Machine-learning estimates, not calculations

* face-centered cubic Rh(110)/hexagonal MoP(10-11): ML-r2SCAN+rVV10 separation work 4.37 J m-2
* P63/mmc Hf(10-10) on R-3c Ga2O3(10-11): ML-r2SCAN+rVV10 (remark: this method failed a lab check: work of separation) separation work 3.98 J m-2
* tetragonal Ta2Ni(110)/hexagonal CdSe(10-10): ML-r2SCAN+rVV10 (remark: this method failed a lab check: work of separation) separation work 2.4 J m-2
* tetragonal Mo2N(101)/inverse perovskite Ti3InN(110): ML-r2SCAN+rVV10 separation work 4.86 J m-2
* D8m W5Si3(100)/cubic NbO(100): ML-r2SCAN+rVV10 separation work 2.95 J m-2
* P4/mbm V3B2(100) on P-62m SrAs(10-10): ML-r2SCAN+rVV10 (remark: this method failed a lab check: work of separation) separation work 2.36 J m-2
* rock-salt ThGe(100)/tetragonal YSi2(001): ML-r2SCAN+rVV10 separation work 1.87 J m-2
* cubic Ir(100)/tetragonal MnPd(101): ML-r2SCAN+rVV10 separation work 4.63 J m-2